Compound  Space group  Functional  Result
monoclinic Cs6Pb5InBr18  P21  ML-r2SCAN+rVV10  hole effective mass 0.96 m0
tetragonal La2SiWO8  I-4  ML-r2SCAN  hole effective mass 5.0 m0
monoclinic Ce2OS3  C2/m  ML-r2SCAN  hole effective mass 1.56 m0
monoclinic AgTlTeS  Cc  ML-r2SCAN  hole effective mass 0.55 m0
Ba2AlPSe5  Pnma  ML-r2SCAN+rVV10  hole effective mass 3.07 m0
orthorhombic CsNO(AsO4)  P212121  ML-r2SCAN+U  hole effective mass 33 m0
MnIrS4  Pmn21  ML-r2SCAN+rVV10  hole effective mass 1.13 m0
orthorhombic SrSn15O31  Cmc21  ML-r2SCAN  hole effective mass 7.1 m0
triclinic TlY2AlF8  P-1  ML-r2SCAN+U+rVV10  hole effective mass 3.4 m0
Hf2GeN4  P4122  ML-r2SCAN  hole effective mass 1.06 m0
monoclinic C15H11I2N3Zn  C2/c  ML-r2SCAN+rVV10  hole effective mass 4.8 m0
tetragonal MgGaAlS4  P4/m  ML-r2SCAN  hole effective mass 1.88 m0
tetragonal Sr2SiSnGe9N16  I-4  ML-r2SCAN  hole effective mass 3.15 m0
RbLa2MnO5  Immm  ML-r2SCAN+U  hole effective mass 3.3 m0
monoclinic In2AlCrSe6  C2/c  ML-r2SCAN+rVV10  hole effective mass 1.00 m0
orthorhombic K2RhOCl5  Pnma  ML-r2SCAN+U+rVV10  hole effective mass 10.4 m0
monoclinic K9La15S32  C2  ML-r2SCAN+U  hole effective mass 5.6 m0
monoclinic Cs3C12S4O9F31  C2/m  ML-r2SCAN+rVV10  hole effective mass 23.2 m0
Cs2KInP2  Ibam  ML-r2SCAN+rVV10  hole effective mass 1.44 m0
triclinic NbP2S6  P1  ML-r2SCAN+rVV10  hole effective mass 4.1 m0
orthorhombic Ca(OH)Cl  Pnma  ML-r2SCAN  hole effective mass 3.15 m0
Ca6YFe4RuO16  Cm  ML-r2SCAN+U  hole effective mass 1.74 m0
monoclinic C6H14N2  P21/c  ML-r2SCAN+rVV10  hole effective mass 3.9 m0
trigonal Ti2Al7Sn3Se16  P-3  ML-HSE06 with spin-orbit coupling where it matters, averaged at 300 K, over all directions  direction-averaged hole mass from HSE06 3.7 m0
monoclinic CaAl2As2  P21/c  ML-r2SCAN+rVV10  hole effective mass 0.62 m0
triclinic Mg2GaFeO6  P-1  ML-r2SCAN+U  hole effective mass 4.3 m0
monoclinic O9H16BNS  Cc  ML-r2SCAN+rVV10  hole effective mass 25.7 m0
orthorhombic RbScF4  Pmmn  ML-r2SCAN  hole effective mass 10.2 m0
hexagonal NiCoInO4  P63/m  ML-r2SCAN+U  hole effective mass 4.9 m0
rhombohedral Bi5Te2Pd3O15  R3  ML-r2SCAN+U  hole effective mass 5.5 m0
triclinic C12H6O4·2H2O  P-1  ML-r2SCAN+rVV10  hole effective mass 5.8 m0
triclinic RbMnCr2O8  P1  ML-r2SCAN+U  hole effective mass 10.6 m0